# ML estimates (not first-principles results)

Calculations on a (101)-oriented surface of TiCr$_4$ (I4/m, no. 87) with ML-r2SCAN meta-GGA yield a work function Φ of 3.75 eV.

With ML-HSE06 hybrid DFT, we obtain for Al$_4$Si$_2$GeO$_{12}$ (Amm2, no. 38) a static ε$_r$ of 6.9.

Calculations on Lu$_2$VN$_2$S$_2$ (I4$_1$/acd, no. 142) with ML-r2SCAN meta-GGA yield an intraband plasma frequency of 1.66 eV.

With ML-r2SCAN meta-GGA, we obtain for the (113) surface of LaCu3O6 (P42/nmc) a surface energy σ of 0.90 J m⁻².

With ML-r2SCAN meta-GGA, we obtain for Ta$_3$Re$_3$Si$_2$B (P-62m, no. 189) a formation energy of -0.56 eV/atom.

With ML-HSE06 hybrid DFT, we obtain for FeSb(AsO$_4$)$_2$ (P2$_1$/m, no. 11) an estimated bandgap of 2.88 eV.

Calculations on the CuZn(110)/Si-terminated W$_5$Si$_3$(110) interface with ML-r²SCAN+rVV10 (remark: this method failed a lab check) yield an ideal work of separation (W$_{sep}$) of 2.61 J m⁻².

With ML-r²SCAN+rVV10, we obtain for strontium pyrotantalate (Sr$_2$Ta$_2$O$_7$) (Cmc2$_1$, no. 36) a hole mass of 3.19 m₀.

With ML-RPBE, we obtain for a (11-3)-oriented surface of HfNi$_3$Si$_2$ (C2/m, no. 12) a H adsorption energy (RPBE) of -0.61 eV.

With ML-DD-RSH-CAM, we obtain for BeAl4Se7 (F-43m) an estimated bandgap of 2.85 eV.

With ML-r²SCAN+rVV10, we obtain for an isolated Te impurity in zinc (Zn) (P6$_3$/mmc, no. 194) a solution energy referenced to the solute's elemental chemical potential of 1.15 eV.

With an ML model of a dielectric-dependent hybrid + SOC, we obtain for the interface of β-Ga$_{1.25}$Al$_{0.75}$O$_3$ with β-Ga$_{0.5}$Al$_{1.5}$O$_3$ (substrate: β-Ga$_2$O$_3$(−201)) (remark: this method failed a lab check) a VBO (first layer − the second layer) of 0.25 eV.

With ML-r2SCAN meta-GGA, we obtain for Mg$_2$Ru (I4/mmm, no. 139) a resistivity ρ at 300 K of 15.8 micro-ohm cm.

With ML-HSE06 hybrid DFT, we obtain for the point defect $\mathrm{Cr_{Ge}}$ in Ca$_2$Ge$_3$O$_8$ (C2/m, no. 12) (remark: further charges may be stable) an ε(0/-) − E$_v$ of 2.53 eV.

With ML-r²SCAN+U, we obtain for SrMg$_7$Mn$_7$HfO$_{24}$ (R3m, no. 160) a formation energy of -2.50 eV/atom.

Calculations on GeTe$_4$ glass with ML-r²SCAN with HSE06's shift (remark: a learned potential made the glass; this method failed a lab check) yield an estimated Tauc-plot optical bandgap of 0.59 eV.